| Formula | Symmetry | Method | Plasma frequency [eV] |
|---|---|---|---|
| La5PtZn4 | P4/mmm | ML-r²SCAN | 3.76 |
| Ca6Ge2Cu | Fm-3m | ML-r²SCAN | 2.01 |
| TaCrPd4 | R-3m | ML-r²SCAN | 3.16 |
| Cu6AuO8 | P2/m | ML-r²SCAN | 1.15 |
| Zr6ZnBi2 | P-62m | ML-r²SCAN | 2.39 |
| Sc4CoIr | Amm2 | ML-r²SCAN | 1.93 |
| NiIrAsO6 | P-31c | ML-r2SCAN+U | 0.90 |
| Ba2Cu4Zn5 | C2/m | ML-r²SCAN | 3.67 |
| InAl2 | I4/mcm | ML-r²SCAN | 9.68 |
| Ni3Cu | P63/mmc | ML-r²SCAN | 5.67 |
| Ru2Al9Mg | P2/m | ML-r²SCAN | 3.48 |
| SrIr2Co2 | Fddd | ML-r²SCAN | 2.21 |
| Co2Se2ICl | Pmm2 | ML-r2SCAN+rVV10 | 0.80 |
| strontium digallide (SrGa2) | Cmmm | ML-r²SCAN | 3.53 |
| CrFe4W | Imma | ML-r²SCAN | 3.56 |
| Y4InAu | P21/m | ML-r²SCAN | 1.80 |